- Fe2Al4O9 [Pbam], Al and Fe on each other's sites, charge: 0: ML-r²SCAN swap energy ΔE_swap for two nearby atoms 0.25 eV